Neural-network predictions for possibly hypothetical materials (not calculations):

Calculations on YTi3In3Pd3Rh4 (space group R-3m) with ML-DFT-r2SCAN yield a 11 component of the elastic stiffness tensor in Voigt notation of 231 GPa.
Calculations on CdCoS2O6 (space group C2/c, monoclinic) with ML-r2SCAN+U yield a 11 component of the elastic stiffness tensor in Voigt notation of 91 GPa.
With ML-r2SCAN+rVV10, we obtain for FeP2PdS6 (space group R-3, rhombohedral) a 11 component of the elastic stiffness tensor in Voigt notation of 132 GPa.
Calculations on Ta4AlGeC2 (space group P-6m2, hexagonal) with ML-DFT-r2SCAN yield a 11 component of the elastic stiffness tensor in Voigt notation of 318 GPa.
With ML-r2SCAN+rVV10, we obtain for Ba4BeS5 (space group R-3m, rhombohedral) a 11 component of the elastic stiffness tensor in Voigt notation of 78 GPa.
Calculations on Y6CuPoSb2 (space group Pbcm, orthorhombic) with ML-r2SCAN+rVV10 yield a 11 component of the elastic stiffness tensor in Voigt notation of 116 GPa.
With ML-DFT-r2SCAN, we obtain for TbIr2Sb2 (space group Fddd) a 11 component of the elastic stiffness tensor in Voigt notation of 178 GPa.
Calculations on CuSn4SbO2 (space group P4mm) with ML-r2SCAN+rVV10 yield a 11 component of the elastic stiffness tensor in Voigt notation of 112 GPa.
Calculations on AgZnGaS3 (space group Cc) with ML-DFT-r2SCAN yield a 11 component of the elastic stiffness tensor in Voigt notation of 113 GPa.
Calculations on Ag4ZnPd3O8 (space group C2/m, monoclinic) with ML-DFT-r2SCAN yield a 11 component of the elastic stiffness tensor in Voigt notation of 175 GPa.
Calculations on V2TeAu2S3 (space group Cmmm, orthorhombic) with ML-DFT-r2SCAN yield a 11 component of the elastic stiffness tensor in Voigt notation of 98 GPa.
Calculations on Pt3Ni (space group Pm-3n) with ML-DFT-r2SCAN yield a 11 component of the elastic stiffness tensor in Voigt notation of 346 GPa.